Machine-learning estimates, not calculations

crystal; method; remark; work of interfacial separation [J m-2]
cubic Ge(100) on a cubic K2SiF6(111) substrate; ML-estimated r2SCAN+rVV10; -; 0.2
orthorhombic TiSi(110) on a WC-type MoP(10-10) substrate; ML-estimated r2SCAN+rVV10; -; 2.7
cubic PdCu3(100) on a hexagonal Sc2O2S(0001) substrate; ML-estimated r2SCAN+rVV10; this method failed a lab check: work of separation; 1
cubic AcH2(110) on a hexagonal Nb3S4(10-10) substrate; ML-estimated r2SCAN+rVV10; -; 1.4
α-Pt2Si(112) on a monoclinic TiS3(001) substrate; ML-estimated r2SCAN+rVV10; this method failed a lab check: work of separation; 0.7
P3121 AlPO4(0001) on R-3c TeO3(0001); ML-estimated r2SCAN+rVV10; -; 3
cubic MgAu(111) on a hexagonal Mg(0001) substrate; ML-estimated r2SCAN+rVV10; -; 1.9